Rough figures, taken from calculations and perturbed at random

compound  symmetry  system  method  (2+/+) charge transition level above the VBM [eV]
HfO2 (hafnia)  #29  aluminum–vacancy complex (Al_Hf–V_O)  approximate HSE06 hybrid DFT  0.37
sapphire (aluminum oxide)  -  fluorine–hafnium complex (F_O–Hf_Al)  approximate HSE06 hybrid DFT  6.17